Rough figures, taken from calculations and perturbed at random

4H-silicon carbide, pair made of Ge on the Si site and Mg on the Si site / approximate HSE / complex binding energy ((Ge_{Si}–Mg_{Si})¹⁻ from Ge_{Si}⁰ + Mg_{Si}¹⁻, isolated defects minus complex) 0.02 eV
monoclinic HfO2 (P21/c), In on Hf's site next to Sr on Hf's site / approximate HSE / complex binding energy (EF = Ev + Eg/2, isolated defects minus complex) -0.3 eV